Calculated results with some random noise added

## crystalline InGaZnO4, with Ga and Zn ordered in rows, Mg substituting for Zn paired with substitutional W on the In sublattice
approximate HSE06 results
energy released by the reaction Mg_Zn(0) + W_In(+1) → Mg_Zn–W_In(+1): -0.14 eV

## NiSi (space group Pnma), He_int, orthorhombic
approximate r2SCAN results
migration enthalpy (along [0 1 0]): 1.49 eV

## BeO, Li interstitial [+1], wurtzite
approximate r2SCAN results
migration barrier (within the (0 0 1) plane): 1.37 eV

## hcp Co, Ta(Co) diffusing via V(Co)
approximate r2SCAN results
migration energy (in all three dimensions): 0.91 eV

## HfO2 (space group P21/c), interstitial Co diffusion, monoclinic, charge +2, unpaired electrons: 1
approximate HSE06 results
remark: If the spin changes on the way, to 3 unpaired electrons, the barrier in r2SCAN could be as low as 3.10 eV; If the spin changes on the way, to 3 unpaired electrons, the barrier in HSE06 could be as low as 2.89 eV
migration barrier (along [1 0 1]): 3.65 eV

## SiC (space group P63mc), vacancy-mediated O diffusion, 4H, on Si's site, paired with a vacancy of Si, charge 0, unpaired electrons: 2
approximate r2SCAN results
remark: In r2SCAN the search met a form with two or more host atoms on other elements' sites, 5.6 eV under the path's top; The r2SCAN search in 96 sites also met a path whose top is at only about 6.6 eV; If the spin changes on the way, to 0 unpaired electrons, the barrier in r2SCAN could be as low as 5.44 eV; If the spin changes on the way, to 0 unpaired electrons, the barrier in HSE06 could be as low as 5.82 eV, or lower if opposite spins part; In r2SCAN, in the smaller cell, this record's own spin lies at only 6.23 eV at the highest saddle of the path with 0 unpaired electrons
kinetic barrier to long-range diffusion (within the (0 0 1) plane): 7.7 eV

## bulk hexagonal BN, 1NN complex of a vacancy left by a missing B atom with C substituting for N
approximate HSE06 results
remark: C_N–v_B can rearrange into a lower defect; v_B can rearrange into a lower defect
binding energy at E_F = mid-gap: 1.51 eV

## bixbyite In2O3 (space group Ia-3), O_i-O_i complex
approximate HSE06 results
binding energy in the neutral charge state: 0.66 eV

## wurtzite GaN, Sc at a site normally held by Ga paired with the Sc_Ga substitutional defect at nearest-neighbour distance
approximate HSE06 results
binding energy evaluated at mid-gap: 0.09 eV

## Al2O3, interstitially diffusing Si, q = 0, corundum
approximate HSE06 results
migration enthalpy (within the (0 0 1) plane): 2.8 eV

## wurtzite AlN, vacancy of N next to interstitial H
approximate HSE06 results
remark: the atom fills the vacancy
binding energy (positive if they attract) (Fermi level at the valence band's top): -0.27 eV

## monoclinic ZrO2, Nb_Zr-H_i pair
approximate HSE06 results
transition level below conduction band (-1/-2): 0.52 eV